# Properties predicted by machine learning for real and hypothetical materials

compound	symmetry	method	maximum phonon frequency [cm^-1]
Cu5As5Pt3Se2	C2/m	ML-r²SCAN	261
rhombohedral Si2CN	R-3m	ML-r²SCAN	987
tetragonal Sr3BN3	P4/mmm	ML-r²SCAN	1805
Hf2CN	R-3m	ML-r²SCAN	661
pyrite-type zinc peroxide	-	ML-r²SCAN	885
trigonal NiRb2TeO6	P-3m1	ML-r2SCAN+U	746
tetragonal Ca2CuUO6 (calcium copper uranium oxide)	I4/m	ML-r²SCAN	763
rhombohedral KIn3Cr2O14H6	R-3m	ML-r²SCAN	3684
tetragonal Cs8Sb6O19	I4/m	ML-r²SCAN	764
tetragonal MgRu2Si2 (magnesium ruthenium silicide)	I4/mmm	ML-r²SCAN	467
AgGaO2	P63/mmc	ML-r²SCAN	705
rhombohedral praseodymium aluminate	-	ML-r²SCAN	779
cubic Mo3Ga intermetallic	Pm-3n	ML-r²SCAN	289
MgHg2Cd2Te5	I-4m2	ML-r2SCAN+rVV10	268
triclinic CrTiF6 (chromium titanium fluoride)	P-1	ML-r2SCAN+U	695
orthorhombic GaInH2O4	Pnma	ML-r2SCAN+U	3210
Mn3Ru3O8	C2/m	ML-r2SCAN+U	650
trigonal ZrBaTeO6	P312	ML-r²SCAN	713
Na14Li2Zn7CdH32	Pnma	ML-r²SCAN	1672
monoclinic Mo2V6Zr3Mg4O22	P21/c	ML-r²SCAN	720
La3YGa2Pd3	Cm	ML-r²SCAN	178
cubic NaAlGe (sodium aluminum germanide)	F-43m	ML-r²SCAN	319
Sr2MgAsP	Cmc21	ML-r²SCAN	339
monoclinic TlO4N	P21	ML-r2SCAN+rVV10	1547
orthorhombic GaPSe4	I222	ML-r2SCAN+rVV10	466
La3BeN3	P4/mmm	ML-r²SCAN	856
rhombohedral ScMnC2O6	R-3	ML-r2SCAN+U	1561
tetragonal BaCu4SnO17P4	P4212	ML-r²SCAN	1183
monoclinic ZrY4K2Se3S6	Cc	ML-r2SCAN+rVV10	351
tetragonal NaCoH4 (sodium cobalt hydride)	I41/a	ML-r2SCAN+rVV10	2092
orthorhombic MnCu4 intermetallic	Pca21	ML-r²SCAN	258
cubic CuRh2S4 (copper rhodium sulfide)	Fd-3m	ML-r²SCAN	378